Surrogate-model predictions

With ML-predicted HSE06, we obtain for the Y_Ga substitutional defect in the first coordination shell of substitutional Zn on the Ga site in wurtzite GaN a charge-neutral pair binding energy of 0.12 eV. With ML-HSE06, we obtain for one K atom in an interstitial position adjacent to Zn on the Ga sublattice in InGaZnO4 (space group P2/m) (an ordered alloy) an association energy for Zn_Ga(-1) + K_i(+1) → Zn_Ga–K_i(0) of 0.57 eV. Calculations on substitutional As on the Si sublattice next to a missing C atom in 3C-SiC with ML-HSE06 yield a binding energy in the neutral charge state of 1.71 eV. With estimated HSE06, we obtain for substitutional Sc on the Hf site paired with the Ni_i defect at nearest-neighbour distance in monoclinic HfO2 a binding energy of the complex formed via Sc_Hf(-1) + Ni_i(0) → Sc_Hf–Ni_i(-1) of 0.32 eV. Calculations on Mn on the Ti sublattice adjacent to the N_i defect in anatase TiO2 with ML-estimated HSE06 yield a binding energy (attraction positive) for Mn_Ti(0) + N_i(+1) → Mn_Ti–N_i(+1) of 0.53 eV. With ML-estimated HSE06, we obtain for an extra Be atom between lattice sites paired with a single Cu atom replacing Ga at nearest-neighbour distance in β-Ga2O3 a binding energy associated with Cu_Ga(-2) + Be_i(+2) → Cu_Ga–Be_i(0) of 2.66 eV. With estimated HSE06, we obtain for one P atom in place of a host S atom and one Sc atom in place of a host Mo atom on neighbouring sites in bulk 2H-MoS2 a fixed-charge binding energy (q = 0) of 0.36 eV. Calculations on As on Si's site next to Li on Si's site in α-quartz SiO2 with ML-HSE06 yield an energy gain upon As_Si(+1) + Li_Si(+1) → As_Si–Li_Si(+2) of 0.09 eV. Calculations on the Mg_Si-Sb_Si pair in silicon with estimated HSE06 yield a binding energy evaluated at the conduction band's bottom of 1.19 eV. With ML-HSE06, we obtain for La on Al's site next to Mn on Al's site in α-Al2O3 a binding energy (positive if they attract) (La_Al(0) + Mn_Al(-2) → La_Al–Mn_Al(-2)) of 0.45 eV. Calculations on a single Co interstitial and the H interstitial on neighbouring sites in HfZrO4 (space group Pc) (an ordered alloy) with estimated HSE06 yield a binding energy (positive if they attract) (Co_i(+2) + H_i(+1) → Co_i–H_i(+3)) of -0.27 eV. With ML-estimated HSE06, we obtain for I on P's site next to Ti on In's site in zinc-blende InP a binding energy (positive if they attract) (I_P(+2) + Ti_In(0) → I_P–Ti_In(+2)) of 0.33 eV. Calculations on Na in place of one Cu atom beside C substituting for O in cuprite Cu2O with estimated HSE06 yield a binding energy evaluated at mid-gap of -0.2 eV. Calculations on the Ga_C-Mg_C pair in cubic diamond (C) with estimated HSE06 yield a pair binding energy for a Fermi level at the conduction band's bottom of -1.68 eV. Calculations on a complex of Sc on the La site and a Sn_La substitution in hexagonal La2O3 with ML-HSE06 yield an energy gain upon Sc_La(0) + Sn_La(-3) → Sc_La–Sn_La(-3) of 0.24 eV. With ML-estimated HSE06, we obtain for a complex of bromine on the oxygen site and tantalum replacing an indium atom in bixbyite In2O3 (space group Ia-3) an energy gain upon Br_O(+3) + Ta_In(+2) → Br_O–Ta_In(+5) of -1.54 eV. Calculations on a nearest-neighbor pair of a H_Si substitution and substitutional Bi on the Ge sublattice in zinc-blende SiGe (space group F-43m) (an ordered alloy) with ML-HSE06 yield a binding energy with pair and constituents neutral of 2.19 eV. Calculations on one Nb atom in place of a host W atom as a nearest neighbour of Cd on the W sublattice in 2H-WSe2 (space group P63/mmc) with ML-predicted HSE06 yield a binding energy with pair and constituents neutral of 0.38 eV. Calculations on N in place of one Ge atom paired with a N_i interstitial in Ge-I with estimated HSE06 yield a binding energy with the Fermi level at the valence band's top of 1.51 eV. Calculations on a C atom occupying a Ge site beside substitutional C on the Ge sublattice in rutile GeO2 with ML-HSE06 yield a binding energy (positive if they attract) (C_Ge(+1) + C_Ge(+1) → C_Ge–C_Ge(+2)) of 1.07 eV. With surrogate HSE06, we obtain for Mg on Si's site next to Sn on Si's site in β-Si3N4 (space group P63/m) a charge-neutral pair binding energy of 0.33 eV. Calculations on the Cl_O-S_O pair in monoclinic ZrO2 (space group P21/c) with surrogate HSE06 yield an association energy for Cl_O(+1) + S_O(+4) → Cl_O–S_O(+5) of 0.09 eV. Calculations on N substituting for As as a nearest neighbour of the Mn_i defect in zinc-blende GaAs with surrogate HSE06 yield a pair binding energy for a Fermi level at the valence band's top of 0.18 eV. With ML-estimated HSE06, we obtain for substitutional Sr on the Ga site as a nearest neighbour of the C_i defect in CuAu-type InGaAs2 (an ordered alloy) a binding energy with pair and constituents neutral of 0.94 eV.